None of the values below was calculated or measured; each is a machine-learned estimate of what the named method would yield. Some random noise has been added.

Note on a pair made of Zn at an interstitial site and a missing O atom in rhombohedral lanthanum aluminium oxide: pairing energy for neutral pair from neutral constituents (energy cost of separating the pair) with estimated DFT-HSE06 is 3.39 eV.
Within the estimated DFT-HSE06 approximation, the binding energy (positive if they attract) (between neutral defects) for C on N's site next to interstitial Zr in wurtzite GaN (P63mc) takes the value 3.7 eV.
The estimated DFT-HSE06 value of the pair binding energy (energy cost of separating the pair) for neutral defects for the (As<sub>O</sub> + Cl<sub>i</sub>) complex in cuprite (cuprous oxide) is 0.6 eV.
[estimated DFT-HSE06] The association energy (neutral pair from neutral constituents, positive if bound) for Ge on Ga's site next to N on As's site in zinc-blende GaAs (F-43m) is 0.2 eV.
Estimated DFT-HSE06 puts the complex binding energy for neutral pair from neutral constituents (isolated defects minus complex) for the Au–Cl complex (Au_i–Cl_i) in InP at 1.3 eV.
Evaluating the binding energy (positive if they attract) (between neutral defects) for an Al–O defect pair (Al$_{i}$–O$_{i}$) in α-tin monoxide with estimated DFT-HSE06 gives 0.43 eV.
For the binding energy of the complex (> 0 is attractive) for neutral defects of P at the Zr position next to the O vacancy (PZr–VO) in HfZrO4 (#7, ordered alloy), estimated DFT-HSE06 yields about 1.1 eV.
For a Mn–Si defect pair (Mn_i–Si_Hf) in orthorhombic hafnium(IV) oxide (Pca21), the estimated DFT-HSE06 pair binding energy (neutral defects, energy released on pairing) is about 2.43 eV.
With exchange and correlation described by estimated DFT-HSE06, the binding energy (positive if they attract) (between neutral defects) for a chromium–iron defect pair (Cr_i–Fe_i) in tetragonal germania is 0.29 eV.
